Predictions of a model fitted to DFT for possibly hypothetical materials (not simulated directly)

In0.8125Al0.1875As0.8125P0.1875/In0.25Al0.6875Ga0.0625As grown on GaSb(001); ML-HSE06 with spin–orbit coupling (remark: this method failed a lab check); barrier height for electrons going from In0.8125Al0.1875As0.8125P0.1875 to In0.25Al0.6875Ga0.0625As 0.54 eV
AlxGa1−xN (x = 0.9375)/In0.0625Al0.1875Ga0.75N grown on ZnO(0001); ML-HSE06 with spin–orbit coupling (remark: this method failed a lab check); barrier height for electrons going from Al0.9375Ga0.0625N to In0.0625Al0.1875Ga0.75N -1.12 eV
MgSe/In0.4375Al0.5625Sb on Al0.125Ga0.875Sb(001); ML-HSE06 with spin–orbit coupling (remark: this method failed a lab check); barrier height for electrons going from MgSe to In0.4375Al0.5625Sb 0.17 eV
In0.75Ga0.25P/GaAs0.8125P0.1875 on Si(001); ML-HSE06 with spin–orbit coupling (remark: this method failed a lab check); barrier height for electrons going from In0.75Ga0.25P to GaAs0.8125P0.1875 0.22 eV